# Learned estimates of DFT results

a-Si0.54Hf0.46O0.858N0.761 by ML-r2SCAN+rVV10 (remark: a learned potential made the glass) => formation energy relative to the pure elements -2.33 eV/atom
AlGa2Re2Pt4 (P63/mmc, hexagonal), (10-11) facet by ML-r2SCAN+rVV10 => vacuum work function 4.85 eV
CaMgAl (Amm2) by ML-DFT (r2SCAN) => bulk modulus B0 42.9 GPa
Na3VSe4 (I-43m, cubic), at 300 K by ML-DFT (r2SCAN) => isotope-pure lattice thermal conductivity (LTC) 0.44 W/(m K)
potassium hexafluorocobaltate(III) (K3CoF6) (R3m, rhombohedral) by ML-r2SCAN+rVV10 => estimated VBM–CBM gap 1.66 eV
La4AuCl3 (R-3m) by ML-DFT (r2SCAN) => electron-phonon resistivity at 300 K 102 μΩ·cm
Ca2NiWO6 (Fm-3m, cubic) by ML-r2SCAN, quasi-harmonic to first order => direction-averaged linear expansion coefficient αL(300 K) computed with the r2SCAN functional 10.3 ppm/°C
MgRuRhSn (F-43m, cubic) by ML-DFT (r2SCAN) => estimated VBM–CBM gap 0.00 eV
Mg2Fe2Cu6B3Ir4 (Cm, monoclinic) by ML-DFT (r2SCAN) => G 72 GPa
stack of two Mg2Al2Se5 monolayers by ML-r2SCAN+rVV10 (remark: this method failed a lab check) => work of separation W_sep 0.239 J m-2
ZnPdCl6 (P-31c, trigonal) by ML-r2SCAN+rVV10 => hole mass 4.2 m_e
TaPt3 on AlGaAs2(001) by ML-r2SCAN with HSE06 band edges (remark: this method failed a lab check) => Schottky barrier Φn 0.92 eV
monolayer MoSSe (S side down) in contact with Nb2CS2 by ML-r2SCAN+rVV10 with HSE06 band edges (remark: this method failed a lab check) => Schottky barrier Φn 1.20 eV
a-SiO2/CdLu interface by ML-DFT (r2SCAN) (remark: a learned potential made the glass) => work of separation W_sep without relaxation 1.88 J m-2
ordered Zr2.5Ti0.5Si2 (P4/m, tetragonal), (210) facet by ML-r2SCAN+rVV10 => vacuum work function 3.91 eV
monolayer InSe in contact with Tl(10-10) by ML-r2SCAN+rVV10 => ideal work of separation (unrelaxed) 0.36 J m-2
Ba5TeS4 (I4/m) by ML-r2SCAN+rVV10 and HSE06 => optical permittivity ε_opt 4.59
Ba2Sr4Co3Ge3Ir3 (Pnma, orthorhombic) by ML-DFT (r2SCAN) => plasma energy 1.27 eV
amorphous 69MgO·31SiO2 by ML-DFT (r2SCAN) (remark: a learned potential made the glass) => estimated Eg (with band tails) 3.99 eV
a-Si0.71Ta0.29O1.587N0.372 by ML-DFT (r2SCAN) (remark: a learned potential made the glass) => total dielectric constant (electronic + ionic) 7.46
(NH4)2Cu3(AsO3F)4 (P21/c, monoclinic) by ML-r2SCAN+rVV10 => hole mass 12.7 m_e
HfTi4N5 (P63/mmc), (0001) surface by an ML model of the study of adsorption in HSE06+D4 (starting from r2SCAN's structures) => hydrogen adsorption energy E_ads at the HSE06-D4 level -1.37 eV
junction between In0.625Ga0.375As0.75Sb0.25 and GaAs1−xSbx (x = 0.375) (substrate: AlAs0.8125Sb0.1875(001)) by ML-HSE06 + SOC (remark: this method failed a lab check) => band offset VBM(In0.625Ga0.375As0.75Sb0.25) − VBM(GaAs0.625Sb0.375) 0.08 eV
monolayer Bi2Se3 in contact with Pb(110) by ML-r2SCAN+rVV10 => ideal work of separation (unrelaxed) 0.47 J m-2
amorphous Al61La20Ca19 oxide by ML-r2SCAN+rVV10 (remark: a learned potential made the glass) => modulus of elasticity in tension 99 GPa
Y4Hf3O12 (P-1, triclinic), (01-1) facet, from the bulk band edges by ML-DFT (r2SCAN) => valence band maximum below the vacuum level 6.67 eV
NaBiSeS (C2/m, monoclinic) by ML-hybrid DFT (HSE06) => estimated VBM–CBM gap 1.69 eV
monolayer SnSe on NbSe2 by ML-r2SCAN+rVV10 with HSE06 band edges (remark: this method failed a lab check) => Schottky barrier Φn 1.55 eV
K2O2 (P63/mmc) by ML-DFT (r2SCAN) => total (electronic + ionic) dielectric constant 6.09
amorphous Al43La40As11Ti6 oxide by an ML model of a learned potential => density 4.63 g/cm^3
titanium in hexagonal close-packed cobalt at 850 K by ML-DFT (r2SCAN) => free energy of grain boundary segregation -0.30 eV
amorphous Zr49Sb7Se44 by ML-r2SCAN+rVV10 (remark: a learned potential made the glass) => modulus of elasticity in tension 73 GPa